# Predictions of a model fitted to DFT for possibly hypothetical materials (not simulated directly)

| Crystal | Space group | Functional | Refractive index n |
|---|---|---|---|
| monoclinic In2MgTiO6 | No. 4 | ML-DFT (r2SCAN) | 2.1 |